PtIrF6 [P-1] was studied in ML-HSE, where its optical permittivity ε_opt equals 3.46. Within ML-r2SCAN+rVV10, Li2SrSn2Te4 [R-3m] is found to have a heat of formation of -0.93 eV per atom. Within ML-r²SCAN, CsBiO2 [Pbcm] is found to have an ε(0) of 10.7. Within ML-r²SCAN, BaHo2O4 [Pnma] is found to have an electron band mass of 0.66 m0.